Formula, Space group, System, Method, Enthalpy of solution from the pure element [eV]
face-centered cubic palladium, -, isolated Ag solute atom, ML-DFT (r2SCAN), -0.01
niobium (Nb), Im-3m, isolated S solute atom, ML-DFT (r2SCAN), -0.95
scandium (Sc), R-3m, isolated Al solute atom, ML-r2SCAN+rVV10, -0.93
face-centered cubic zinc, -, isolated Pd solute atom, ML-DFT (r2SCAN), -0.98
body-centered tetragonal indium, -, isolated Ir solute atom, ML-DFT (r2SCAN), 0.75
alpha-chromium, -, isolated Ru solute atom, ML-DFT (r2SCAN), 0.41
hafnium (Hf), P6_3/mmc, isolated Rh solute atom, ML-DFT (r2SCAN), -0.20
carbon (C), R-3m, isolated Cu solute atom, ML-r2SCAN+rVV10, 6.78